1. orthorhombic LuAcS3(010) surface [#62]: ML-r2SCAN+rVV10 ionization potential 5.53 eV
2. BSF [P4/nmm], F vacancy, in the growth that favours it most: ML-r2SCAN with HSE06 band edges (remark: further charges may be stable) formation energy with Fermi level in mid gap 1.77 eV
3. rhombohedral ZnAl4As4Se [#160], T = 300 K: ML-DFT (r2SCAN) isotopically pure lattice thermal conductivity 24.1 W/(m K)
4. monolayer WSe2 contacted by RuAl(110): ML-r2SCAN+rVV10 unrelaxed work of separation 1.15 J/m²